Surrogate-model predictions

α-quartz SiO2, F_O-C_i complex by surrogate HSE06 => binding energy (positive if they attract) (between neutral defects) 3.51 eV
monoclinic ZrO2, interstitial Na atom next to C occupying one O site by ML-predicted HSE06 => neutral binding energy 2.58 eV